Machine-learning estimates, not calculations

Task: estimate the ML-predicted r2SCAN+rVV10 result for Fe(110) on Ti-ended Ti3AlC2(0001) (312 MAX structure) (remark: this method has passed no lab check, and failed one on pairs that react).
Answer: W<sub>sep</sub> 4.66 J/m²

Q: What does ML-predicted r2SCAN+rVV10 give for I41/amd Mo2N(001) on Pnma GaO2H(100) (remark: this method failed a lab check: work of separation)?
A: The W<sub>sep</sub> is 1.26 J/m².

Task: estimate the ML-predicted r2SCAN+rVV10 result for Fm-3m Co2FeAl(100) on P4/mmm FePt(001).
Answer: W<sub>sep</sub> 5.89 J/m²

Task: estimate the ML-predicted r2SCAN+rVV10 result for R-3c Zr3O(0001) on Pm-3m BaNbO3(111).
Answer: W<sub>sep</sub> 2.72 J/m²

Task: estimate the ML-predicted r2SCAN+rVV10 result for P63/mmc AlTi4N3(0001) on P-6m2 TaN(11-20).
Answer: W<sub>sep</sub> 4.82 J/m²

Task: estimate the ML-predicted r2SCAN+rVV10 result for I41/amd ThCl4(001) on F-43m CdS(110).
Answer: W<sub>sep</sub> 0.25 J/m²

Q: What does ML-predicted r2SCAN+rVV10 give for InBi (001) (P4/nmm) on an AlTi<sub>4</sub>N<sub>3</sub> (0001) (P6<sub>3</sub>/mmc) substrate?
A: The W<sub>sep</sub> is 2.66 J/m².

Task: estimate the ML-predicted r2SCAN+rVV10 result for Fm-3m Fe3Si(111) on R-3m Bi2GeTe4(0001) (remark: this method failed a lab check: work of separation).
Answer: W<sub>sep</sub> 1.48 J/m²